# Estimates from a network trained on simulations (not first-principles results)

When amorphous Hf0.81Ti0.19Ox is calculated with ML-r2SCAN with HSE06's shift (remark: a learned potential made the glass; this method failed a lab check), the predicted Tauc gap is 4.32 eV.

We ran ML-r2SCAN+rVV10 with HSE06 band edges on the interface between Bi(0001) and Si3N4(0001) (β-silicon nitride type) and found that its Schottky barrier height for electrons is 3.78 eV.

When rhombohedral Mg15Pd5O24 in #155 is calculated with ML-r2SCAN meta-GGA, the predicted energy gap is 1.40 eV.

We ran ML-HSE06 hybrid DFT on the rhombohedral Y6TeO12(11-20) surface in #148 (from the bulk band edges) and found that its ionization potential (IP) is 5.28 eV.

When cubic ScTaMn3Co in #198 is calculated with ML-r2SCAN, quasi-harmonic to first order, the direction-averaged linear expansion coefficient αL(300 K) computed with the r2SCAN functional is 10.5 ×10⁻⁶ K⁻¹.

When trigonal ordered Ba0.5Sr0.5Cu in #164 is calculated with ML-r2SCAN+rVV10, the shear modulus G is 8.9 GPa.

We ran ML-DFT (PBEsol) on rhombohedral SrTcSb3 in #167 and found that its bulk resistivity at room temperature is 107 micro-ohm cm.

We ran ML-r2SCAN+rVV10 with HSE06 band edges on AlInAs2(112) [zincblende (110)] with a LaCuOSe(101) overlayer and found that its VBM of LaCuOSe relative to AlInAs2 is -0.05 eV.

When the K0.5Na0.5Nb0.5Sb0.5O3/LaAl0.5In0.5O3 interface on a (001) Ba0.5Pb0.5TiO3 substrate is calculated with an ML model of a dielectric-dependent hybrid with spin–orbit coupling (remark: this method failed a lab check), the VBM of K0.5Na0.5Nb0.5Sb0.5O3 relative to LaAl0.5In0.5O3 is -0.29 eV.

We ran ML-HSE06 hybrid DFT on cubic Lu3Ag3Bi4 in #220 and found that its predicted energy gap is 0.72 eV.

When the tetragonal Hf2CoNi(110) surface in #123 is calculated with ML-r2SCAN meta-GGA, the O adsorption energy (r2SCAN) is -2.85 eV.

We ran ML-r2SCAN+U and HSE06 on CsBaMnO4 in Pnma and found that its low-frequency dielectric constant is 12.2.

When Li2Zn6Po3O13 in C2 is calculated with ML-r2SCAN meta-GGA, the shear modulus G is 31.0 GPa.

When the monoclinic Ag2CrZr2S6(11-1) surface in #13 is calculated with ML-r2SCAN meta-GGA, the surface formation energy is 0.40 J/m2.

When sulfur-site gallium (Ga(S)) in tetragonal BaS3 in #113 is calculated with ML-HSE06 hybrid DFT (remark: further charges may be stable), the E(0/−1) - E_VBM is 1.39 eV.

When a-Si21La18.6O41N19.3 is calculated with ML-r2SCAN meta-GGA (remark: a learned potential made the glass), the E_form is -2.70 eV atom⁻¹.